In2Rb4Te5 [No. 2], interchange of one Rb atom and one In atom, charge: 0 / ML-r2SCAN+rVV10 / formation energy of a close antisite pair 1.82 eV
YS3 [Cmcm], S and Y on each other's sites, charge: 0 / ML-r2SCAN+rVV10 / formation energy of a close antisite pair 3.76 eV
tantalum digermanide (TaGe2) [No. 181], interchange of one Ge atom and one Ta atom, charge: 0 / ML-r2SCAN / formation energy of a close antisite pair 3.97 eV
InAl3As4 [P-43m], As and Al on each other's sites, charge: 0 / ML-r2SCAN+rVV10 / formation energy of a close antisite pair 2.79 eV